Crystal	Symmetry	System	Method	Remark	Result
tetragonal MoO2(101)/cubic ZnS(110)	-	-	ML-r2SCAN+rVV10 with HSE06 band edges	this method failed a lab check	n-SBH 1.31 eV
HgMg2Se3	Imm2	neutral vacant selenium site (VSe), Se-rich limit	ML-r2SCAN+rVV10	-	formation energy 2.41 eV
β-Ga2O3(100)/HfB2 interface	-	-	ML-r2SCAN meta-GGA	-	specific interface energy γ_i -1.23 J/m2
epsilon-diiron carbide	P-31m	-	ML-r2SCAN meta-GGA	-	ω_p 3.65 eV
BeTe(001)/ScCo interface	-	-	ML-r2SCAN meta-GGA	-	specific interface energy γ_i 0.24 J/m2
Zr3Sb–Al2O3 interface	-	-	ML-r2SCAN meta-GGA	a learned potential made the glass	unrelaxed work of separation 1.72 J/m2
Ga2AsSb(110)/LaPd3 interface	-	-	ML-r2SCAN with HSE06 band edges	this method failed a lab check	n-SBH 0.16 eV
RuAgO4F	C2/m	-	ML-r2SCAN meta-GGA	-	electron band mass 2.8 m_e
TaGaRa2O6	P-3m1	-	ML-r2SCAN meta-GGA	-	E_form -2.90 eV/atom
Al10Zn7Mg4	P-3	-	ML-r2SCAN meta-GGA	-	predicted VBM–CBM gap 0.00 eV
Ga7PN8	Cm	interstitial Ga	ML-HSE06 hybrid DFT	further charges may be stable	(+/0) CTL above the VBM 3.05 eV
InLa5Se8	I-4	-	ML-r2SCAN+rVV10	-	predicted VBM–CBM gap 1.18 eV
crystalline TiYC2 on amorphous Al2O3 with 4.5 O/nm² between them	-	-	ML-r2SCAN meta-GGA	a learned potential made the glass	unrelaxed work of separation 2.84 J/m2
amorphous Zr43Nb34Sc12Y11 oxide	-	-	ML-r2SCAN+rVV10	a learned potential made the glass	per-atom formation energy -3.41 eV/atom
Zn8Au4Y	I4/mmm	-	ML-r2SCAN, quasi-harmonic to first order	-	mean linear thermal expansion coefficient at room temperature from r2SCAN 18.1 ×10⁻⁶ K⁻¹
junction between CaZrO3 and BiSc0.5Lu0.5O3 on KTaO3(001)	-	-	an ML model of a dielectric-dependent hybrid with spin–orbit coupling	this method failed a lab check	valence band offset E_v(CaZrO3) − E_v(BiSc0.5Lu0.5O3) -1.42 eV
CuAt	F-43m	-	ML-r2SCAN+rVV10	-	predicted VBM–CBM gap 0.46 eV
Zn8CuCa3	C2/m	(31-2) face	ML-r2SCAN meta-GGA	-	work function Φ 3.40 eV
CaHf4O9	C2/m	-	ML-HSE06 with spin-orbit coupling where it matters, over all directions	-	electron band mass 1.16 m_e
NiAl(110) deposited on MgGa2O4(001) (spinel type)	-	-	ML-r2SCAN+rVV10	this method failed a lab check	ideal work of separation (W_sep) 0.86 J/m2
β-Ga2O3(001)/V2AlC interface	-	-	ML-r2SCAN with HSE06 band edges	this method failed a lab check	n-SBH -0.01 eV
Ni6Tm3Ge2	Im-3m	-	ML-r2SCAN meta-GGA	-	K_0 128 GPa
ZnO(10-10)/Ta5Si3 interface	-	-	ML-r2SCAN with HSE06 band edges	this method failed a lab check	n-SBH -0.09 eV
CaLa2BiIO4	C2/c	Bi migration by the vacancy mechanism, charge: 1, path: the easiest	ML-r2SCAN on a learned potential's paths	-	migration energy barrier 1.19 eV
Rh8ZnSr24K3	F-43m	-	ML-r2SCAN meta-GGA	-	predicted VBM–CBM gap 0.00 eV
NbReTe4 homobilayer	-	-	ML-r2SCAN+rVV10	this method failed a lab check	interfacial work of separation 0.347 J/m2
Fe2B(001) covered by YSi(001)	-	-	ML-r2SCAN+rVV10	this method failed a lab check	separation work 3.04 J/m2
TaZr3Ni12	P4/mmm	-	ML-r2SCAN meta-GGA	-	ω_p 2.69 eV
Zr2TeO7	P21/c	neutral vacant oxygen site (VO), O-rich limit	ML-r2SCAN+U	-	formation energy 2.14 eV
NdFe4Al8	I4/mmm	(110) surface	ML-r2SCAN meta-GGA	-	surface energy γ 1.89 J/m2
Zn8Co3La3	Immm	(100) face	ML-r2SCAN meta-GGA	-	work function Φ 3.57 eV
Hg0.0625Cd0.9375S0.25Se0.75/CdS on GaSb(001)	-	-	ML-HSE06 with spin–orbit coupling	this method failed a lab check	conduction band offset E_c(CdS) − E_c(Hg0.0625Cd0.9375S0.25Se0.75) 0.20 eV